Estimated by a model fitted to DFT

With surrogate HSE06, we obtain for cobalt hopping between interstitial positions in α-quartz GeO2 (singly positive) a migration barrier of 0.31 eV.
Calculations on tungsten hopping between interstitial positions in CdTe (net charge 0) with estimated HSE06 yield a migration barrier of 0.96 eV.
With estimated r²SCAN, we obtain for tellurium hopping between interstitial positions in β-Ga2O3 (net charge +6) a migration barrier of 2.37 eV.
Calculations on migration of the Sn_Ni–V_Ni pair in fluorite-type NiSi2 with surrogate r²SCAN yield a migration barrier of 3.54 eV.
With ML-predicted r²SCAN, we obtain for cobalt hopping between interstitial positions in rutile SnO2 (singly positive) a migration barrier of 0.43 eV.
With surrogate r²SCAN, we obtain for tantalum hopping between interstitial positions in ordered zinc-blende Si0.5Ge0.5 (singly negative) a migration barrier of 2 eV.
With estimated HSE06, we obtain for titanium hopping between interstitial positions in InP (singly positive) a migration barrier of 1.32 eV.
Calculations on migration of the Ni_Zr–V_Zr pair in monoclinic ZrO2 (doubly positive) with estimated HSE06 yield a migration barrier of 3.08 eV.
Calculations on Sb migration by the interstitial mechanism in CaF2 (Fm-3m) (fluorite-type, charge +1) with surrogate r²SCAN yield a migration barrier of 1.08 eV.
With surrogate r²SCAN, we obtain for manganese hopping between interstitial positions in MgO (triply positive) a migration barrier of 0.99 eV.
With surrogate r²SCAN, we obtain for oxygen hopping between interstitial positions in 3C-SiC (doubly positive) a migration barrier of 3.25 eV.
With ML-HSE06, we obtain for migration of the Cd_In–V_In pair in bixbyite In2O3 (net charge -4) a migration barrier of 2.08 eV.
With ML-estimated HSE06, we obtain for Cr migration by the interstitial mechanism in HfO2 (Pca21) (polar orthorhombic, charge +2) a migration barrier of 2.76 eV.
With ML-estimated r²SCAN, we obtain for nickel hopping between interstitial positions in diamond-cubic C (doubly positive) a migration barrier of 1.11 eV.
With surrogate HSE06, we obtain for nitrogen hopping between interstitial positions in rhombohedral AlLaO3 (triply positive) a migration barrier of 1.21 eV.
With estimated HSE06, we obtain for migration of the S_O–V_O pair in bixbyite Y2O3 (doubly positive) a migration barrier of 1.9 eV.